Estimates for ideal, clean interfaces

surrogate r2SCAN+rVV10 gives Li(110) in contact with rutile-structured GeO2(101) (remark: this method failed a lab check: a work of adhesion's change between two substrates) an ideal work of separation of 3.55 J/m2.
surrogate r2SCAN+rVV10 gives the orthorhombic SrH2(100)/tetragonal WO3(001) interface an ideal work of separation of 1.1 J/m2.
surrogate r2SCAN+rVV10 gives the tetragonal TaP(103)/fluorite-type NiSi2(111) interface an ideal work of separation of 1.85 J/m2.
surrogate r2SCAN+rVV10 gives P-3m1 BaMg2Sb2(0001) on P3221 SiO2(10-10) an ideal work of separation of 1.96 J/m2.